CrOF (Pmmn), (001) surface plane | ML-r2SCAN+rVV10 | ionization potential (IP) 7.1 eV
Os2S3Se (P21), (001) surface plane | ML-r2SCAN | ionization potential (IP) 5.0 eV
Lu2Mn3O6 (P-1), (10-2) surface plane | ML-r2SCAN | ionization potential (IP) 3.8 eV
AgCu2Al3O6 (C2/m), (13-1) surface plane | ML-r2SCAN | ionization potential (IP) 4.8 eV
RbCuO (Pnma), (100) surface plane | ML-r2SCAN | ionization potential (IP) 2.4 eV
YAgTeSe (P21/c), (10-2) surface plane | ML-r2SCAN+rVV10 | ionization potential (IP) 5.3 eV
ZnCdSe2 (Pnma), (110) surface | ML-r2SCAN+rVV10 | ionization potential (IP) 5.9 eV
ammonium trifluorocuprate(II) (P-4m2), (001) surface plane | ML-r2SCAN+rVV10 | ionization potential (IP) 5.7 eV
Zr2InAuF14 (C2), (20-1) surface plane | ML-r2SCAN | ionization potential (IP) 9.5 eV
Bi2OSe2 (C2/m), (100) surface plane | ML-r2SCAN+rVV10 | ionization potential (IP) 5.4 eV
C6H4CuN6O4 (C2/m), (20-1) surface plane | ML-r2SCAN | ionization potential (IP) 6.5 eV
Cd4FeVO8 (P21/c), (30-2) surface | ML-r2SCAN | ionization potential (IP) 5.7 eV
BaCaCl4 (Cmc21), (111) surface | ML-r2SCAN | ionization potential (IP) 7.3 eV
U4H4I2Br3Cl3 (C2/c), (11-1) surface plane | ML-r2SCAN+rVV10 | ionization potential (IP) 4.0 eV
LaDy3S6 (P21/m), (011) surface plane | ML-r2SCAN (remark: 4f levels left out) | ionization potential (IP) 6.0 eV
KMg2Cl5 (Cmcm), (101) surface plane | ML-r2SCAN+rVV10 | ionization potential (IP) 7.3 eV
BeGe2P2 (P-4m2), (100) surface plane | ML-r2SCAN+rVV10 | ionization potential (IP) 5.2 eV
KH2Cl3 (C2/c), (110) surface | ML-r2SCAN+rVV10 | ionization potential (IP) 7.6 eV
K4NaLiGa2Se2S2 (P-3m1), (0001) surface plane | ML-r2SCAN+rVV10 | ionization potential (IP) 2.5 eV
MgMnI4 (P21), (001) surface | ML-r2SCAN | ionization potential (IP) 6.5 eV
LiBSe2 (I-42d), (103) surface plane | ML-r2SCAN | ionization potential (IP) 5.4 eV
EuDy2S4 (Pnma), (210) surface plane | ML-r2SCAN+rVV10 (remark: 4f levels left out) | ionization potential (IP) 3.5 eV
thallous tungstate (P-3m1), (10-10) surface plane | ML-r2SCAN | ionization potential (IP) 5.9 eV
strontium cobalt vanadate (Ibam), (010) surface plane | ML-r2SCAN+U+rVV10 | ionization potential (IP) 6.5 eV
BaHo2O4 (Pnma), (100) surface plane | ML-r2SCAN+rVV10 (remark: 4f levels left out) | ionization potential (IP) 3.1 eV
sodium hexabromorhenate(IV) (P-31m), (0001) surface plane | ML-r2SCAN+rVV10 | ionization potential (IP) 6.8 eV
CaZnO2 (R-3m), (01-18) surface plane | ML-r2SCAN | ionization potential (IP) 4.5 eV
YCu3Te3 (R-3), (10-14) surface plane | ML-r2SCAN | ionization potential (IP) 4.5 eV
YInO3 (Pnma), (100) surface | ML-r2SCAN | ionization potential (IP) 6.1 eV
BiW2Se3SBr2Cl (P-1), (11-2) surface plane | ML-r2SCAN | ionization potential (IP) 5.5 eV
LiAl(AsO4)F (C2/c), (100) surface plane | ML-r2SCAN+rVV10 | ionization potential (IP) 8.2 eV
LaNiGa3O7 (Cmme), (221) surface plane | ML-r2SCAN+U | ionization potential (IP) 5.9 eV